Estimates, from a fitted model

# ML-estimated conduction-band effective mass [m₀]; ML-estimated shear modulus [gigapascals]; ML-estimated heat of formation [eV/atom]; ML-estimated Debye characteristic temperature [K]
CdAl0.02In1.98S4 0.16 23.8 -0.80 240
Cu1.1385Zn0.0115In1.7Sn0.15O4 1.2 59 -1.53 420
YZn3FeO6 5.0 55 -2.26 460
GeO 0.44 32.5 -1.41 380
Na3DyO2 0.66 21.9 -1.75 320
LiGa5S8 0.31 23.4 -1.04 310
Cd1.45In1.045Sc0.055Sn0.45O4 0.20 53 -1.72 370
Cd1.45In0.88Sc0.22Sn0.45O4 0.23 53 -1.83 370
AsF3 1.7 7.0 -2.19 190
CsH(NO3)2 6.1 6.3 -0.78 190
CuRbSe2 0.9 10.1 -0.67 170
BeSnAs2 0.28 43.4 -0.19 350
BeGaSnP3 0.39 52 -0.34 440
GaS0.9Se0.1 0.32 21.6 -1.04 250
Cd0.07Hg0.93Te 0.029 14.4 -0.18 140
Hf0.2Zr0.83Se2 0.53 23.1 -1.49 210
Ge0.08Sn0.92S 0.28 19.3 -0.49 220
Ge(AlO2)2 1.1 51 -2.82 520
MgSnP2 0.17 28.4 -0.42 350
Ba2ZnH6O6 0.50 20.5 -1.76 310
Ba2Pr2Al2Ga2O11 0.51 68 -3.21 450
Li3Pd2F7 2.8 25.3 -2.33 360
CsCa3GeO7 (Pna2_1, No. 33) 0.55 36.5 -2.54 380
Pb0.99Eu0.01Te 0.055 23.2 -0.38 170